Estimates for ideal, clean interfaces

## I4_1/a barium tungstate (101) covered by Fm-3m yttrium dihydride (110)
estimated r²SCAN+rVV10 results
remark: this method failed a lab check: work of separation
ideal work of separation (W_sep): 1.12 J/m^2

## Fm-3m copper(110) covered by P6/mmm titanium diboride (10-12)
estimated r²SCAN+rVV10 results
ideal work of separation (W_sep): 3.61 J/m^2